A fitted model's guesses for real and hypothetical materials

When Eu2PtIr3Sn4 (space group P-4m2) is calculated with ML-r²SCAN, the permittivity at 633 nm (ε1) is -5.
We ran ML-r²SCAN on La8GaSi2Sb2P4 (space group Immm) and found that its cohesive energy is 5.1 eV/atom.